# Approximate values from a learned model for known or invented materials

ML-HSE06 run on MgBaTe2 (Fdd2, No. 43) finished: electronic permittivity = 5.47
ML-r2SCAN run on diamond(110) contacted by MgIn finished: interface energy = 3.82 J/m²